Properties predicted by machine learning (not simulated directly)

ML-r²SCAN run on tetragonal AlPtMn2 (P4/mmm) finished: G-modulus = 69 GPa